an ML model of a dielectric-dependent hybrid + SOC gives Sr0.5Pb0.5Zr0.25Ti0.75O3/NaSbO3 on CaTiO3(001) (remark: this method failed a lab check) a CBO (NaSbO3 relative to Sr0.5Pb0.5Zr0.25Ti0.75O3) of -0.78 eV.
an ML model of a dielectric-dependent hybrid + SOC predicts that the SrxPb1−xZrO3 (x = 0.5)/KTaxNb1−xO3 (x = 0.5) interface, (001) orientation, at the in-plane lattice constant of K0.5Na0.5NbO3 (remark: this method failed a lab check) has a CBO (KTa0.5Nb0.5O3 relative to Sr0.5Pb0.5ZrO3) of -1.77 eV.
an ML model of a dielectric-dependent hybrid + SOC gives β-Al0.25In0.25Ga1.5O3/β-AlGaO3 on β-AlIn0.25Ga0.75O3(001) (remark: this method failed a lab check) a CBO (β-AlGaO3 relative to β-Al0.25In0.25Ga1.5O3) of 0.93 eV.
an ML model of a dielectric-dependent hybrid + SOC gives β-AlGaO3/β-AlIn0.5Ga0.5O3 on β-Al0.25Ga1.75O3(−201) (remark: this method failed a lab check) a CBO (β-AlIn0.5Ga0.5O3 relative to β-AlGaO3) of -0.61 eV.